Crystal & Symmetry & Functional & Remark & Result \\
\hline
Ti(10$\bar{1}$0)/InSe monolayer junction & - & ML-r2SCAN+rVV10 with HSE06 band edges & this method failed a lab check & n-type Schottky barrier height 0.93 eV \\
Cu$_{9}$NbSi$_{2}$ & P4/mmm & ML-r²SCAN & - & enthalpy of formation -0.04 eV atom⁻¹ \\
Bi(0001)/α-In$_{2}$Se$_{3}$ monolayer (tetrahedral In down) junction & - & ML-r2SCAN+rVV10 with HSE06 band edges & this method failed a lab check & n-type Schottky barrier height 0.32 eV \\
In$_{0.5625}$Ga$_{0.4375}$As/In$_{0.25}$Ga$_{0.75}$As$_{0.25}$Sb$_{0.75}$ heterostructure (substrate: GaAs(001)) & - & ML-HSE06 + spin-orbit coupling & this method failed a lab check & conduction-band offset (second layer minus the first layer) 0.41 eV \\
NbSr$_{2}$TlO$_{6}$ & I4/m & ML-r²SCAN & - & electron effective mass m* 0.57 m_0 \\
RhNi$_{14}$Si & Fm$\bar{3}$m & ML-r²SCAN & - & estimated band gap 0.00 eV \\
P-3m1 SrMg2Bi2(0001) on Pm-3m Ca3BiN(110) & - & ML-r2SCAN+rVV10 & this method failed a lab check & interface separation energy 1.10 J/m^2 \\
MnLaO & C2/m & ML-r²SCAN & - & estimated band gap 0.00 eV \\